A fitted model's guesses for materials that may not exist (not first-principles results):

monoclinic germanium(II) sulfide in P2_1/m by ML-r²SCAN+rVV10 → bulk modulus 29.5 GPa
trigonal MnV2Fe53ReTc in P3m1 by ML-r²SCAN → bulk modulus 169 GPa
triclinic gadolinium bromide tungstate in P-1 by ML-r²SCAN+U → bulk modulus 53 GPa
tetragonal Li4CaB2Pd2Pt2 in I4/mmm by ML-r²SCAN → bulk modulus 83 GPa
cubic sodium aluminum dioxide in Fd-3m by ML-r²SCAN → bulk modulus 116 GPa
orthorhombic NiB2C2 in Pmmn by ML-r²SCAN → bulk modulus 200 GPa
orthorhombic Nb3Ga2Ge4As3Pd3 in Pmn2_1 by ML-r²SCAN → bulk modulus 136 GPa
monoclinic Bi2Ge4Se5S2 in Cm by ML-r²SCAN+rVV10 → bulk modulus 32.3 GPa
hexagonal ordered Hf0.5Ti0.5Cr6As4 in P-6m2 by ML-r²SCAN → bulk modulus 95 GPa
LaK2 in P63/mmc by ML-r²SCAN+rVV10 → bulk modulus 9.3 GPa
tetragonal Sc6NiTe26Al3 in P-4m2 by ML-r²SCAN → bulk modulus 30.3 GPa
tetragonal CuMnSnSe4 in P-4m2 by ML-r²SCAN → bulk modulus 48.3 GPa